Estimates from a network trained on simulations for real and hypothetical materials (not simulated directly)

We ran ML-DD-RSH-CAM on substitutional magnesium on the indium site in cubic InBi₃N₄ (P-43m) (remark: further charges may be stable) and found that its transition level above valence band (0/-1) is 0.06 eV.

We ran ML-r²SCAN with HSE06 band edges on substitutional phosphorus on the silicon site in monoclinic CaSnSi₂O₆ (C2/c) (remark: further charges may be stable) and found that its transition level above valence band (0/-1) is 3.07 eV.

We ran ML-r²SCAN with HSE06 band edges on substitutional tin on the sulfur site in orthorhombic SrAl₂S₄ (Fddd) (remark: further charges may be stable) and found that its transition level above valence band (0/-1) is 3.00 eV.

We ran ML-r²SCAN+rVV10 with HSE06 band edges on As on Te's site in ScSb3Te6 (R-3m) (remark: further charges may be stable) and found that its transition level above valence band (0/-1) is 0.00 eV.

We ran ML-r²SCAN+rVV10 with HSE06 band edges on substitutional nitrogen on the oxygen site in triclinic C₆H₅K₂NaO₇ (P-1) (remark: further charges may be stable) and found that its transition level above valence band (0/-1) is 3.68 eV.

We ran ML-DD-RSH-CAM on substitutional lanthanum on the selenium site in tetragonal Ga₂SeS₂ (I4₁md) (remark: further charges may be stable) and found that its transition level above valence band (0/-1) is 2.83 eV.

We ran ML-DFT-HSE06 on substitutional germanium on the boron site in rhombohedral BaHf(BO₃)₂ (R-3c) (remark: further charges may be stable) and found that its transition level above valence band (0/-1) is 3.51 eV.

We ran ML-r²SCAN with HSE06 band edges on a vanadium vacancy in monoclinic VAl₃₅As₁₈P₁₈ (Pm) (remark: further charges may be stable) and found that its transition level above valence band (0/-1) is 0.98 eV.

We ran ML-DD-RSH-CAM on a tellurium vacancy in rhombohedral Ga₇Te₁₀ (R32) (remark: further charges may be stable) and found that its transition level above valence band (0/-1) is 1.21 eV.

We ran ML-r²SCAN with HSE06 band edges on substitutional chromium on the aluminum site in orthorhombic MnAlSi (F222) (remark: further charges may be stable) and found that its transition level above valence band (0/-1) is 0.83 eV.

When an interstitial gold atom in monoclinic PtN₂S₂ (C2/m) is calculated with ML-DD-RSH-CAM (remark: further charges may be stable), the transition level above valence band (0/-1) is 2.40 eV.

When substitutional magnesium on the barium site in orthorhombic Ba₂ScAlTe₅ (Cmc2₁) is calculated with ML-DFT-HSE06 (remark: further charges may be stable), the transition level above valence band (0/-1) is 1.82 eV.